At the ML-r2SCAN level, P and Os on each other's sites in Os2PB2 in Cmmm (charge: 0) shows an energy to exchange two nearby atoms of 3.60 eV.
According to ML-r2SCAN+rVV10 with HSE06 band edges, Fd-3m TiW(100) [bcc (100)] on Pa-3 MgSe2(100) (remark: this method failed a lab check) has an electron barrier of 1.36 eV.
At the ML-r2SCAN level, chromium in gold at 750 K shows a free energy of segregation to grain boundaries of -0.10 eV.
According to ML-r2SCAN+U, LuY3O6 in Cm has a formation energy of -3.91 eV per atom.
According to ML-r2SCAN+rVV10, the (210) surface of Mg4CdS5 in I-4 has an ionization energy of 6.61 eV.
At the ML-r2SCAN+rVV10 level, Fm-3m RbCl(110) on P-3m1 Nd2O3(0001), fit 2 (remark: this method failed a lab check) shows a work of separation of 0.37 J/m².
At the ML model of a learned potential level, amorphous La-Si-O-N (cation ratio La:Si = 74:26, N/(N+O) = 0.21) shows a density of 5.53 g/cm³.
According to ML-HSE06 with spin–orbit coupling, the junction between AlGaAs (37.5% Al) and AlGaAs (68.75% Al) on a (110) GaAs substrate (remark: this method failed a lab check) has a hole barrier from the first layer into the second of 0.18 eV.
According to ML-r2SCAN+U, BaTm2ZnO5 in Pnma (at 300 K) has an isotopically pure lattice thermal conductivity of 4.1 W/(m K).
According to ML-r2SCAN, Rh in Al at 800 K has a free energy of segregation to grain boundaries of -0.51 eV.
At the ML-r2SCAN+rVV10 with HSE06 band edges level, 1L Bi2Se3 contacted by Cr(110) (remark: this method failed a lab check) shows an electron barrier of -0.47 eV.
According to ML-r2SCAN, Na4CaBeSb2H2 in P1 has an electron effective mass of 0.65 electron masses.